| Compound | Symmetry | Case | Theory | Remark | Result |
|---|---|---|---|---|---|
| WV₂Nb₂TiO₁₅ | P2₁/m | calculated at 300 K | ML-DFT (r2SCAN) | - | isotopically pure lattice thermal conductivity 2.92 W/(m K) |
| CdS/InAsP (31.25% P) on InAs(001) | - | - | ML-HSE06 + SOC | this method failed a lab check | electron barrier from the first layer into the second -0.25 eV |
| In₄Au₃ | C2/m | - | ML-hybrid DFT (HSE06) | - | estimated band gap 0.00 eV |
| Si (001) covered by PdPb₂, with interfacial H | - | - | ML-r2SCAN with HSE06 band edges | this method failed a lab check | electron barrier 0.62 eV |
| SrCu2Sn | P63/mmc | - | ML-hybrid DFT (HSE06) | - | estimated band gap 0.00 eV |
| Ag (100)–ML WSSe (S side down) interface | - | - | ML-r2SCAN+rVV10 with HSE06 band edges | this method failed a lab check | electron barrier 0.39 eV |
| Ba₂NaKS₃ | R3m | neutral missing Ba atom (v_{Ba}), Ba-rich | ML-r2SCAN+rVV10 | - | defect formation energy 7.42 eV |
| crystalline Ni3TaC4 on amorphous HfO2 | - | - | ML-DFT (r2SCAN) | a learned potential made the glass; this method failed a lab check | effective work function 4.39 eV |
| Mg₆Se₅S | P31m | temperature: 300 | ML-r2SCAN+rVV10 | - | mean lattice thermal conductivity with one isotope of each element at 300 K by the Boltzmann equation in r2SCAN 15.2 W/(m K) |
| BaZn3O4 | I4/mcm | - | ML-DFT (r2SCAN) | - | hole mass 1.72 m_e |
| KNbO₃/PbSn₀.₅Ti₀.₅O₃ on NdGaO₃(001) | - | - | an ML model of a dielectric-dependent hybrid + SOC | this method failed a lab check | hole barrier from the first layer into the second -0.97 eV |
| InCdSbTe | Pmn2₁ | - | ML-hybrid DFT (HSE06) | - | static permittivity 12.4 |